Task: estimate the ML-HSE06+SOC result for the AlP/Al₀.₇₅Ga₀.₂₅As heterojunction on a (001) GaAs substrate (remark: this method failed a lab check).
Answer: CBM of Al₀.₇₅Ga₀.₂₅As relative to AlP 0.58 eV

Q: What does ML-HSE06+SOC give for the GaAs₀.₁₂₅Sb₀.₈₇₅/In₀.₁₈₇₅Al₀.₃₁₂₅Ga₀.₅Sb heterojunction on a (001) In₀.₃₁₂₅Ga₀.₆₈₇₅Sb substrate (remark: this method failed a lab check)?
A: The CBM of In₀.₁₈₇₅Al₀.₃₁₂₅Ga₀.₅Sb relative to GaAs₀.₁₂₅Sb₀.₈₇₅ is 0.44 eV.

Q: What does ML-HSE06+SOC give for the In₀.₀₆₂₅Al₀.₉₃₇₅P/AlAs₀.₉₃₇₅P₀.₀₆₂₅ heterojunction on a (001) Al₀.₅₆₂₅Ga₀.₄₃₇₅P substrate (remark: this method failed a lab check)?
A: The CBM of AlAs₀.₉₃₇₅P₀.₀₆₂₅ relative to In₀.₀₆₂₅Al₀.₉₃₇₅P is 0.06 eV.

Q: What does ML-HSE06+SOC give for In0.375Ga0.625P/Al0.5625Ga0.4375As0.6875P0.3125 on GaAs(001) (remark: this method failed a lab check)?
A: The CBM of Al₀.₅₆₂₅Ga₀.₄₃₇₅As₀.₆₈₇₅P₀.₃₁₂₅ relative to In₀.₃₇₅Ga₀.₆₂₅P is -0.03 eV.

Q: What does ML-HSE06+SOC give for the Hg₀.₅₆₂₅Cd₀.₄₃₇₅Se/ZnS₀.₁₈₇₅Te₀.₈₁₂₅ heterojunction on a (001) In₀.₂₅Ga₀.₇₅Sb substrate (remark: this method failed a lab check)?
A: The CBM of ZnS₀.₁₈₇₅Te₀.₈₁₂₅ relative to Hg₀.₅₆₂₅Cd₀.₄₃₇₅Se is 1.51 eV.

Q: What does ML-HSE06+SOC give for Al0.125Ga0.875As0.5P0.5/InAs0.125P0.875 on GaAs(001) (remark: this method failed a lab check)?
A: The CBM of InAs₀.₁₂₅P₀.₈₇₅ relative to Al₀.₁₂₅Ga₀.₈₇₅As₀.₅P₀.₅ is -0.47 eV.

Task: estimate the ML-HSE06+SOC result for the In₀.₃₇₅Al₀.₆₂₅P/Al₀.₃₇₅Ga₀.₆₂₅As heterojunction on a (110) GaAs substrate (remark: this method failed a lab check).
Answer: CBM of Al₀.₃₇₅Ga₀.₆₂₅As relative to In₀.₃₇₅Al₀.₆₂₅P 0.24 eV

Task: estimate the ML-HSE06+SOC result for the GaAs₀.₅Sb₀.₅/GaAs heterojunction on a (001) GaAs substrate (remark: this method failed a lab check).
Answer: CBM of GaAs relative to GaAs₀.₅Sb₀.₅ -0.19 eV

Q: What does ML-HSE06+SOC give for In0.0625Ga0.9375P/AlAs0.75Sb0.25 on InP(001) (remark: this method failed a lab check)?
A: The CBM of AlAs₀.₇₅Sb₀.₂₅ relative to In₀.₀₆₂₅Ga₀.₉₃₇₅P is 0.34 eV.

Q: What does ML-HSE06+SOC give for the In₀.₅Al₀.₃₁₂₅Ga₀.₁₈₇₅As/In₀.₃₇₅Al₀.₆₂₅As₀.₇₅P₀.₂₅ heterojunction on a (001) CdS₀.₅Se₀.₅ substrate (remark: this method failed a lab check)?
A: The CBM of In₀.₃₇₅Al₀.₆₂₅As₀.₇₅P₀.₂₅ relative to In₀.₅Al₀.₃₁₂₅Ga₀.₁₈₇₅As is 0.49 eV.

Q: What does ML-HSE06+SOC give for the In₀.₁₈₇₅Al₀.₈₁₂₅P/AlSb heterojunction on a (001) GaAs substrate (remark: this method failed a lab check)?
A: The CBM of AlSb relative to In₀.₁₈₇₅Al₀.₈₁₂₅P is 0.08 eV.

Q: What does ML-HSE06+SOC give for the AlAs/In₀.₁₈₇₅Al₀.₈₁₂₅As heterojunction on a (001) In₀.₃₇₅Al₀.₆₂₅P substrate (remark: this method failed a lab check)?
A: The CBM of In₀.₁₈₇₅Al₀.₈₁₂₅As relative to AlAs is 0.03 eV.

Task: estimate the ML-HSE06+SOC result for the In₀.₁₂₅Al₀.₆₈₇₅Ga₀.₁₈₇₅N/In₀.₀₆₂₅Al₀.₁₈₇₅Ga₀.₇₅N heterojunction on a (101̄0) GaN substrate (remark: this method failed a lab check).
Answer: CBM of In₀.₀₆₂₅Al₀.₁₈₇₅Ga₀.₇₅N relative to In₀.₁₂₅Al₀.₆₈₇₅Ga₀.₁₈₇₅N -0.30 eV

Task: estimate the ML-HSE06+SOC result for the In₀.₉₃₇₅Al₀.₀₆₂₅P/Zn₀.₅₆₂₅Mg₀.₄₃₇₅S₀.₆₂₅Te₀.₃₇₅ heterojunction on a (001) InP substrate (remark: this method failed a lab check).
Answer: CBM of Zn₀.₅₆₂₅Mg₀.₄₃₇₅S₀.₆₂₅Te₀.₃₇₅ relative to In₀.₉₃₇₅Al₀.₀₆₂₅P 0.60 eV

Task: estimate the ML-HSE06+SOC result for the In₀.₁₈₇₅Al₀.₁₈₇₅Ga₀.₆₂₅As/In₀.₁₂₅Ga₀.₈₇₅P heterojunction on a (001) Al₀.₁₈₇₅Ga₀.₈₁₂₅As substrate (remark: this method failed a lab check).
Answer: CBM of In₀.₁₂₅Ga₀.₈₇₅P relative to In₀.₁₈₇₅Al₀.₁₈₇₅Ga₀.₆₂₅As 0.14 eV

Task: estimate the ML-HSE06+SOC result for In0.3125Al0.3125Ga0.375N/Al0.3125Ga0.6875N on AlN(0001) (remark: this method failed a lab check).
Answer: CBM of Al₀.₃₁₂₅Ga₀.₆₈₇₅N relative to In₀.₃₁₂₅Al₀.₃₁₂₅Ga₀.₃₇₅N 0.95 eV